Machine-learning estimates, not calculations

At the ML-estimated r2SCAN+rVV10 level, α-CdP2(010) covered by cementite-type Cr3C(001) (remark: this method failed a lab check: work of separation) shows a work of interfacial separation of 2.39 J m-2.

According to ML-estimated r2SCAN+rVV10, Pm-3m LaZn(100) on I4/mcm Co2B(211) has a work of interfacial separation of 3.59 J m-2.

According to ML-estimated r2SCAN+rVV10, tetragonal La2O2Te(101) covered by hexagonal Zr5Si3(0001) (remark: this method failed a lab check: work of separation) has a work of interfacial separation of 1.62 J m-2.

According to ML-estimated r2SCAN+rVV10, Y(0001) in contact with Ti-terminated 312 MAX-type Ti3SiC2(0001) (remark: this method has passed no lab check, and failed one on pairs that react) has a work of separation (WoS) of 3.04 J m-2.

At the ML-estimated r2SCAN+rVV10 level, tetragonal SrWO4(001) covered by tetragonal TiAl(001) (remark: this method failed a lab check: work of separation) shows a work of interfacial separation of 1.94 J m-2.

At the ML-estimated r2SCAN+rVV10 level, cubic RbI(110) covered by rhombohedral RbLuO2(10-14) shows a work of interfacial separation of 0.43 J m-2.

According to ML-estimated r2SCAN+rVV10, Fm-3m PtSn2(111) on Fdd2 Sr3As4(010) (remark: this method failed a lab check: work of separation) has a work of interfacial separation of 0.88 J m-2.

At the ML-estimated r2SCAN+rVV10 level, rhombohedral UO2F2(0001) covered by hexagonal SrAg5(0001) (remark: this method failed a lab check: work of separation) shows a work of interfacial separation of 1.2 J m-2.

According to ML-estimated r2SCAN+rVV10, monoclinic Pd7Se2(10-1) covered by orthorhombic ScSi(111) has a work of interfacial separation of 3.27 J m-2.

According to ML-estimated r2SCAN+rVV10, rock-salt KI(110) covered by cubic KTaO3(110) has a work of interfacial separation of 0.55 J m-2.

At the ML-estimated r2SCAN+rVV10 level, orthorhombic SrSi6N8(010) covered by orthorhombic Ru5Si3(100) (remark: this method failed a lab check: work of separation) shows a work of interfacial separation of 2.7 J m-2.

At the ML-estimated r2SCAN+rVV10 level, chalcopyrite CuAlTe2(110) covered by cubic PdCu3(110) (remark: this method failed a lab check: work of separation) shows a work of interfacial separation of 1.75 J m-2.

At the ML-estimated r2SCAN+rVV10 level, orthorhombic GeS(100) covered by tetragonal SnO2(110) shows a work of interfacial separation of 0.65 J m-2.

At the ML-estimated r2SCAN+rVV10 level, monoclinic CuAl(11-2) covered by rock-salt PaAs(100) shows a work of interfacial separation of 1.87 J m-2.

According to ML-estimated r2SCAN+rVV10, ε-Cu15Si4(110) covered by tetragonal Co2B(101) has a work of interfacial separation of 3.84 J m-2.

At the ML-estimated r2SCAN+rVV10 level, trigonal Co2AlSi2(11-20) covered by ε-Cu15Si4(110) shows a work of interfacial separation of 3.12 J m-2.